Rough figures, taken from calculations and perturbed at random.

The value we adopt for the approximate DFT (r2SCAN) energy change on moving the impurity from the main interface site to the Al site in the bulk of In0.5Al0.5As of substitutional Sc on the Al, Ga or In site at the In0.5Al0.5As/In0.5Ga0.5As(001) heterointerface (1.44×10¹⁴ cm⁻²) is 0.02 eV.
Based on approximate DFT (r2SCAN), the energy difference ΔE (substitutional site in the 2nd Si atomic plane minus main interfacial site) for substitutional Ga on Ge or Si sites at the Ge/Si(001) interface (1.69×10¹⁴ cm⁻²) is estimated at about 0.33 eV.
Applied to Sn incorporated on Ge or Si sites at the boundary between the Si0.75Ge0.25 layer and the underlying Si(110) (1.19×10¹⁴ cm⁻²) (remark: the alloy is an ordered stand-in), approximate DFT (r2SCAN) gives the energy difference ΔE (substitutional site in the 2nd Si atomic plane minus main interfacial site) as about -0.01 eV.
Next is Al0.25Ga0.75N on (0001) GaN with S substitution for N at the interface (2.85×10¹⁴ cm⁻²), where approximate DFT (r2SCAN) puts the energy for N-site substitution in the second GaN atomic layer with respect to the main interfacial site at 0.04 eV.
Here the energy for As-site substitution in the second Al0.5Ga0.5As atomic layer with respect to the main interfacial site for Al0.5Ga0.5As on (001) GaAs with P substitution for As at the interface (1.56×10¹⁴ cm⁻²) is given by approximate DFT (r2SCAN) as 0.05 eV.
Checked the approximate DFT (r2SCAN) ΔE vs. main interface site (Ga site, In0.5Ga0.5P atomic layer 4) for substitutional B on the Al, Ga or In site at the In0.5Al0.5P/In0.5Ga0.5P(001) heterointerface (1.55×10¹⁴ cm⁻²) and got 0.04 eV.
The approximate hybrid DFT (HSE06) energy of the substitutional solute in the first atomic layer on the Si side, relative to the primary interface site for Sn in place of Ge or Si at the interface of Si0.5Ge0.5 on Si(110) (1.19×10¹⁴ per cm²) (remark: the alloy is an ordered stand-in) is -0.03 eV.
If approximate hybrid DFT (HSE06) is used for substitutional Sb on Ge or Si sites at the Ge/Si(111) interface (1.95×10¹⁴ cm⁻²), the resulting energy of the substitutional solute deep inside the Ge region, relative to the primary interface site is 0.2 eV.
